Machine-learning estimates, not calculations

Calculations on Rh(111) bonded to Zr-terminated CaZrO3(010) with ML-predicted r2SCAN+rVV10 (remark: this method failed a lab check: a work of adhesion's change between two substrates) yield a work of separation of 1.7 J/m². With ML-predicted r2SCAN+rVV10, we obtain for ZnGa2O4(100) [Fd-3m] on top of Rb2Te(110) [Fm-3m] a work of separation of 0.94 J/m². With ML-predicted r2SCAN+rVV10, we obtain for Zr2Se(010) [Pnnm] on top of Pd(111) [Fm-3m] a work of separation of 4.12 J/m². With ML-predicted r2SCAN+rVV10, we obtain for IrO2(110) [P42/mnm] on top of LaSe(100) [Fm-3m] a work of separation of 3.7 J/m². With ML-predicted r2SCAN+rVV10, we obtain for W2C(101) [Pbcn] on top of PdTe2(0001) [P-3m1] a work of separation of 2.62 J/m². With ML-predicted r2SCAN+rVV10, we obtain for Ru5Si3(010) [Pbam] on top of V3Sn(100) [Pm-3n] a work of separation of 4.24 J/m². Calculations on TaS2(0001) [P63/mmc] on top of ThRh3(100) [Pm-3m] with ML-predicted r2SCAN+rVV10 yield a work of separation of 2.65 J/m². With ML-predicted r2SCAN+rVV10, we obtain for R-3c PrAlO3(10-14) on F-43m SiC(110) a work of separation of 2.86 J/m².